Machine-learning estimates, not calculations

When a Ca dopant on an In site paired with a Re dopant on an In site in bixbyite In2O3 is calculated with estimated DFT-HSE06, the binding energy of the complex for E_F at the CBM (positive if bound) is 0.65 eV.
When Au migration by the interstitial mechanism in BAs (space group F-43m) (zinc-blende, charge +1) is calculated with estimated DFT-r2SCAN, the migration barrier is 1.2 eV.